## orthorhombic La<sub>2</sub>Ni<sub>2</sub>Zn (Immm)
ML-r²SCAN results
Debye temperature: 192 K